Neural-network predictions for known or invented materials:

formula & functional & remark & conduction band offset (CBO, barrier for electrons) [eV] \\
\hline
amorphous Ga$_{0.6}$Al$_{0.4}$O$_{1.5}$/GaAs & ML-r2SCAN with hybrid band edges & a learned potential made the glass; this method failed a lab check & 0.5 \\
amorphous HfO2 on GaN & ML-r2SCAN with hybrid band edges & a learned potential made the glass; this method failed a lab check & 1.9 \\
amorphous Ti$_{0.6}$Ga$_{0.4}$O$_{1.8}$/Si$_3$Ge & ML-r2SCAN with hybrid band edges & a learned potential made the glass; this method failed a lab check & 0.5 \\
amorphous Nb$_{0.6}$Hf$_{0.4}$O$_{1.67}$N$_{0.42}$/4H-SiC & ML-r2SCAN with hybrid band edges & a learned potential made the glass; this method failed a lab check & -0.6 \\
amorphous Dy$_{0.7}$Zr$_{0.3}$O$_{1.41}$N$_{0.16}$/GaN & ML-r2SCAN with hybrid band edges & a learned potential made the glass; this method failed a lab check; 4f levels left out & 1.4 \\
amorphous Hf0.9Tb0.1O1.95 on Ge & ML-r2SCAN with hybrid band edges & a learned potential made the glass; this method failed a lab check; 4f levels left out & 2.7 \\
amorphous Hf$_{0.7}$Al$_{0.3}$O$_{1.85}$/GaSb & ML-r2SCAN with hybrid band edges & a learned potential made the glass; this method failed a lab check & 2.4 \\
amorphous Al$_{0.8}$B$_{0.2}$O$_{1.5}$/GaAs & ML-r2SCAN with hybrid band edges & a learned potential made the glass; this method failed a lab check & 2.6 \\